the triclinic SrCaLaTaO6 (1-10) surface (space group #2) was studied in ML-r2SCAN meta-GGA, where its ionisation energy equals 5.26 eV.
Within ML-r2SCAN meta-GGA, the (01-12) surface of AlRhCl6 (space group R-3) is found to have an ionisation energy of 7.68 eV.
the rhombohedral La2ZrO5 (01-18) surface (space group #160) was studied in ML-r2SCAN meta-GGA, where its ionisation energy equals 5.23 eV.
Within ML-r2SCAN+rVV10, the orthorhombic Si5O4N4 (100) surface (space group #29) is found to have an ionisation energy of 7.25 eV.
the rhombohedral InSnSiAs (11-20) surface (space group #160) was studied in ML-r2SCAN+rVV10, where its ionisation energy equals 4.90 eV.
Within ML-r2SCAN meta-GGA, the monoclinic AsTe2 (011) surface (space group #14) is found to have an ionisation energy of 4.91 eV.
The (10-1) surface of K2AgTe6As4N2 (space group P21/c) was studied in ML-r2SCAN+rVV10, where its ionisation energy equals 4.48 eV.
the trigonal CsRbSn2As2 (01-11) surface (space group #156) was studied in ML-r2SCAN meta-GGA, where its ionisation energy equals 2.90 eV.
Within ML-r2SCAN+D4, the orthorhombic NaLuTi2O6 (013) surface (space group #26) is found to have an ionisation energy of 6.56 eV.
The (210) surface of Ba4Sr2Sc2Ga4Se15 (space group P-1) was studied in ML-r2SCAN+rVV10, where its ionisation energy equals 5.16 eV.
Within ML-r2SCAN+rVV10, the orthorhombic Te2Cl2 (010) surface (space group #41) is found to have an ionisation energy of 6.41 eV.
The (011) surface of PSbO4 (space group C2/c) was studied in ML-r2SCAN+rVV10, where its ionisation energy equals 6.79 eV.